Machine-learning estimates, not calculations

Formula; Space group; System; Functional; Remark; Result
β-Ga2O3; C2/m; C on Ga's site next to C on O's site; surrogate DFT-HSE06; -; binding energy for C_Ga¹⁺ + C_O¹⁻ -> (C_Ga–C_O)⁰ (energy released on pairing) 2.59 eV
CuAu-type In₀.₅Ga₀.₅As; -; Beᵢ–Liᵢ pair, alloy in an ordered configuration; ML-predicted DFT-HSE06; -; binding energy for Beᵢ²⁺ + Liᵢ¹⁺ + 2 e⁻ -> (Beᵢ–Liᵢ)¹⁺ (energy released on pairing) -0.14 eV
HfO2; Pca21; B on Hf's site next to Zr on Hf's site; surrogate DFT-HSE06; shallow levels aren't counted; (2-/1-) level relative to the valence band maximum 5.3 eV
indium phosphide; -; Na_In–S_P pair; surrogate DFT-HSE06; -; binding energy for Na_In¹⁻ + S_P¹⁺ -> (Na_In–S_P)⁰ (energy released on pairing) 0.86 eV
bixbyite indium(III) oxide; No. 206; B_In–B_In pair; surrogate DFT-HSE06; shallow levels aren't counted; (1+/2+) level relative to the valence band maximum 0.58 eV
zircon-type hafnium silicate; -; As_O–Niᵢ pair; surrogate DFT-HSE06; -; binding energy for As_O²⁺ + Niᵢ²⁺ -> (As_O–Niᵢ)⁴⁺ (energy released on pairing) -0.3 eV
diamond (carbon); -; Mg_C–Fᵢ pair; ML-estimated DFT-HSE06; -; binding energy for E_F = E_v + E_g/2 (energy released on pairing) 2.17 eV
4H-SiC; P63mc; Cl on Si's site next to I on Si's site; surrogate DFT-HSE06; shallow levels aren't counted; (0/1+) level relative to the valence band maximum 2.02 eV
monoclinic zirconium dioxide; No. 14; Cuᵢ–Oᵢ pair; ML-predicted DFT-HSE06; -; binding energy for Cuᵢ¹⁺ + Oᵢ²⁻ -> (Cuᵢ–Oᵢ)¹⁻ (energy released on pairing) 0.78 eV
gallium arsenide; -; Mo_Ga–Fᵢ pair; ML-predicted DFT-HSE06; shallow levels aren't counted; (0/1+) level relative to the valence band maximum 0.44 eV
hexagonal lanthana; No. 164; Fe_La–W_La pair; ML-estimated DFT-HSE06; -; binding energy for Fe_La³⁻ + W_La³⁻ -> (Fe_La–W_La)⁶⁻ (energy released on pairing) -0.27 eV
alpha-quartz silica; -; Hf_Si–S_O pair; ML-DFT-HSE06; shallow levels aren't counted; (2-/0) level relative to the valence band maximum 7.26 eV
disilicon dinitride oxide; No. 36; Se_O–Siᵢ pair; ML-predicted DFT-HSE06; shallow levels aren't counted; (1+/2+) level relative to the valence band maximum 3 eV
zinc oxide; -; Sc_Zn–Niᵢ pair; surrogate DFT-HSE06; -; binding energy for Sc_Zn¹⁺ + Niᵢ⁰ -> (Sc_Zn–Niᵢ)¹⁺ (energy released on pairing) 0.07 eV
gallium nitride; -; Beᵢ–Gaᵢ pair; ML-predicted DFT-HSE06; -; binding energy for E_F = E_v + E_g/2 (energy released on pairing) -1.39 eV
ordered Hf₀.₅Zr₀.₅O₂; No. 7; Ga_Zr–Ta_Hf pair, alloy in an ordered configuration; estimated DFT-HSE06; -; binding energy for Ga_Zr¹⁻ + Ta_Hf⁴⁻ -> (Ga_Zr–Ta_Hf)⁵⁻ (energy released on pairing) -0.25 eV